Estimates, from a fitted model

Columns: ML-estimated characteristic Debye temperature [K]; ML-estimated formation enthalpy [eV/atom]; ML-estimated bulk modulus [GPa]; ML-estimated atomic volume [Å³]; ML-estimated melting point T_m [K]
BaRh2Ta2: 196 -0.36 87 21 1782
Cd2Sn: 176 -0.01 45.9 26 522
Nb0.8Zr0.2: 237 -0.05 150 19.0 2217
AlZr3Pd2: 257 -0.69 128 18.6 1596
Li0.95Ti0.05RuSb: 299 -0.41 90 17.0 1309
Na2Mn2Sb2O: 216 -0.81 37.1 21 1055
Ba0.8Ni2Si0.2As2: 252 -0.66 73 19.0 1407
Mg2GdPd9: 275 -0.55 143 15.9 1622
HoOs4Sb12: 265 -0.23 112 23 1525
Mo2Mn2AlC3: 541 -0.19 202 10.9 1903
Zn2InN2: 411 -0.10 128 12.6 1387
BaCrRuAs2 (I4/mmm): 256 -0.68 64 21 1640
Al7As6I4: 219 -0.65 30.4 28 1285
CsLu(MoO4)2: 231 -2.51 33.6 18.2 1442
Ce7Ni2Te2: 170 -0.76 38.7 29 1206
Zr2Fe0.59Ni0.41 (I4/mcm): 237 -0.27 101 18.8 1279